Rough figures, taken from calculations and perturbed at random

HfO2 [Pca21], La on Hf's site next to Sr on Hf's site | approximate hybrid DFT (HSE06) (remark: the host may rearrange around La_Hf–Sr_Hf(0)) | binding energy (positive if they attract) (La_Hf(0) + Sr_Hf(0) → La_Hf–Sr_Hf(0)) 0.48 eV
quartz (silicon dioxide) [P3_221, trigonal], complex of a Na interstitial and a Hf-for-Si substitution | approximate hybrid DFT (HSE06) (remark: the host may rearrange around Hf_Si–Na_i(-1); the host may rearrange around Na_i(-1)) | binding energy (positive if they attract) (Hf_Si(0) + Na_i(-1) → Hf_Si–Na_i(-1)) 0.97 eV
elemental silicon, complex of a substitutional Au atom and a substitutional Al atom | approximate hybrid DFT (HSE06) | binding energy (positive if they attract) (Al_Si(-1) + Au_Si(-1) → Al_Si–Au_Si(-2)) 0.44 eV
4H-carborundum [P6_3mc, hexagonal], complex of a C interstitial and a Ti-for-Si substitution | approximate hybrid DFT (HSE06) | binding energy (positive if they attract) (Fermi level at the valence band's top) 0.72 eV
gallium(III) arsenide, complex of a Si-for-Ga substitution and a N-for-As substitution | approximate hybrid DFT (HSE06) | binding energy (positive if they attract) (between neutral defects) -0.11 eV
indium(III) phosphide, complex of a P monovacancy and an In monovacancy | approximate hybrid DFT (HSE06) (remark: v_In(0) can rearrange into a lower defect; the host may rearrange around v_In(0); v_In can rearrange into a lower defect) | binding energy (positive if they attract) (v_In(0) + v_P(+1) → v_In–v_P(+1)) 1.88 eV
rutile stannic oxide [P4_2/mnm, tetragonal], complex of a Zn-for-Sn substitution and a Nb-for-Sn substitution | approximate hybrid DFT (HSE06) | binding energy (positive if they attract) (Nb_Sn(+1) + Zn_Sn(-2) → Nb_Sn–Zn_Sn(-1)) 1.7 eV
monoclinic zirconium oxide [P2_1/c, monoclinic], complex of a N-for-O substitution and a C-for-O substitution | approximate hybrid DFT (HSE06) (remark: C_O–N_O(+7) may not be converged; C_O(+6) may not be converged; a level of C_O–N_O may be missing) | binding energy (positive if they attract) (C_O(+6) + N_O(+1) → C_O–N_O(+7)) 0.43 eV
zinc-blende SiGe [F-43m], B on Si's site next to a vacancy of Ge, an ordered alloy | approximate hybrid DFT (HSE06) (remark: B_Si–v_Ge(-2) can rearrange into a lower defect; B_Si(-1) can rearrange into a lower defect; v_Ge(-3) can rearrange into a lower defect) | binding energy (positive if they attract) (Fermi level at the conduction band's bottom) -0.47 eV
zircon-type hafnium orthosilicate, complex of Si on the Hf site and a B-for-Si substitution | approximate hybrid DFT (HSE06) | binding energy (positive if they attract) (between neutral defects) 0.96 eV
zinc(II) oxide, complex of a Na-for-Zn substitution and a Li-for-Zn substitution | approximate hybrid DFT (HSE06) (remark: Li_Zn probably holds its hole too weakly here; a level of Na_Zn may be missing) | binding energy (positive if they attract) (Li_Zn(-1) + Na_Zn(-1) → Li_Zn–Na_Zn(-2)) -0.66 eV
germanium, complex of a single vacancy and a substitutional P atom | approximate hybrid DFT (HSE06) | binding energy (positive if they attract) (P_Ge(+1) + v_Ge(-1) → P_Ge–v_Ge(0)) 0.83 eV